ML estimates for possibly hypothetical materials (not first-principles results).

amorphous 43.3Ta2O5·14.2Bi2O3·25.2SnO2·17.3SiO2
functional: ML-r2SCAN+rVV10
remark: a learned potential made the glass
mass density ρm: 7.1 g/cm3

Gd8AlTe4SeS8 (P-1)
functional: ML-HSE06 hybrid DFT
high-frequency relative permittivity: 6.9

SrMg3Si4P12O42 (P-1)
functional: ML-r2SCAN meta-GGA
CBM effective mass: 0.6 m_0

Li2Ni5MnO8 (P4122)
functional: ML-r2SCAN+U
estimated band gap Eg: 1.6 eV

Ni4CH3 (P2/c)
functional: ML-DFT (PBEsol)
ρ(300 K): 16 micro-ohm cm

a-Zr16As20Sb28Se36
functional: ML-r2SCAN+rVV10
remark: a learned potential made the glass
energy of formation: -0.4 eV atom⁻¹

TiZr deposited on Al2O3
functional: ML-r2SCAN meta-GGA
remark: a learned potential made the glass
unrelaxed W_sep: 4.0 J/m²

ZnTi3V2(PO4)6 (R3)
functional: ML-r2SCAN+U
estimated band gap Eg: 0.8 eV

TiTaSi2P2 (P4mm)
functional: ML-r2SCAN meta-GGA
Drude plasma energy ħΩ_p: 3.8 eV

P63mc MoN(11-20) on Fdd2 Au2O3(100)
functional: ML-r2SCAN+rVV10 with HSE06 band edges
remark: this method failed a lab check
barrier height ΦBn: 1.2 eV

LaSc0.5Lu0.5O3/La0.5Y0.5Al0.25Lu0.75O3 on KTaO3(001)
functional: an ML model of a dielectric-dependent hybrid with spin–orbit coupling
remark: this method failed a lab check
Ec(La0.5Y0.5Al0.25Lu0.75O3) - Ec(LaSc0.5Lu0.5O3): 0.2 eV

Ta3In (100) surface (Pm-3n)
functional: ML-RPBE
E_ads of OH (RPBE): -1.7 eV